Ga2BP3O12 in P63/m; ML-DFT-r2SCAN; electron Frohlich coupling 2.08
Tm₂Al₃CdGaO₁₀ in Pnma; ML-DFT-r2SCAN; electron Frohlich coupling 1.83
orthorhombic bismuth sulfide iodide in Pnma, no. 62; ML-r²SCAN+rVV10 and r²SCAN; electron Frohlich coupling 1.70
rhombohedral Ba$_{6}$NiHf$_{5}$O$_{18}$ in R-3m, no. 166; ML-DFT-r2SCAN; electron Frohlich coupling 5.5
triclinic Tl$_{4}$Nb$_{2}$O$_{11}$ in P-1, no. 2; ML-DFT-r2SCAN; electron Frohlich coupling 1.50
cubic CuLa$_{5}$Te$_{8}$ in F-43m, no. 216; ML-DFT-r2SCAN; electron Frohlich coupling 1.17
Rb4NaTiWO3F9 in Pm; ML-DFT-r2SCAN; electron Frohlich coupling 20.2
monoclinic Zn(RhO$_{3}$)I in P2$_{1}$/m, no. 11; ML-DFT-r2SCAN; electron Frohlich coupling 1.31